# Properties predicted by machine learning for real and hypothetical materials

[ML-r²SCAN] Y8As4BeS3 [R-3m]: permittivity at 633 nm (ε1) = 3
[ML-r²SCAN] CoYSb [P6_3mc]: estimated band gap with spin-orbit coupling = 0.0 eV
[ML-r²SCAN] BiSnMg14 [P-6m2]: interband ε2 (3 eV) = 5.4
[ML-r²SCAN+rVV10] Ni3CrO12Mo2 [P-1]: largest atomic moment = 1.6 μB